Machine-learning estimates, not calculations

We ran surrogate r2SCAN+rVV10 on NaCl-type HgPo(100) deposited on hexagonal Co(10-10) and found that its work of separation is 2.03 J/m².

We ran surrogate r2SCAN+rVV10 on trigonal PtSe₂(0001) deposited on hexagonal GaN(0001)B (remark: this method failed a lab check: work of separation) and found that its work of separation is 0.68 J/m².

When P63/mmc TaS2(0001) on R-3c Ti2O3(01-12) is calculated with surrogate r2SCAN+rVV10, the work of separation is 1.37 J/m².

We ran surrogate r2SCAN+rVV10 on tetragonal CoSn₂(101) deposited on rhombohedral PtTe(0001) and found that its work of separation is 0.72 J/m².

We ran surrogate r2SCAN+rVV10 on P-31m Ta2N(0001) on Fm-3m ZrO2(110) (remark: this method failed a lab check: work of separation) and found that its work of separation is 2.61 J/m².

We ran surrogate r2SCAN+rVV10 on cubic ScAs(100) deposited on tetragonal LaOF(001) (remark: this method failed a lab check: work of separation) and found that its work of separation is 1.7 J/m².

We ran surrogate r2SCAN+rVV10 on P213 PtAl(110) on Pm-3n Mo3Si(110) and found that its work of separation is 4.77 J/m².

When I4/mcm Ta2Ni(101) on I4/mcm CuAl2(101) is calculated with surrogate r2SCAN+rVV10, the work of separation is 4.8 J/m².

We ran surrogate r2SCAN+rVV10 on rhombohedral NaRhO₂(0001) deposited on orthorhombic Na₂PtO₂(011) and found that its work of separation is 1.52 J/m².

When hexagonal Ru(10-11) deposited on cubic CsPbCl₃(100) is calculated with surrogate r2SCAN+rVV10 (remark: this method failed a lab check: work of separation), the work of separation is 1.09 J/m².

We ran surrogate r2SCAN+rVV10 on CsCl-type ErMg(110) deposited on hexagonal WN(10-10) and found that its work of separation is 3.26 J/m².

When face-centered cubic Th(100) deposited on tetragonal Cr₅B₃(001) is calculated with surrogate r2SCAN+rVV10, the work of separation is 3.64 J/m².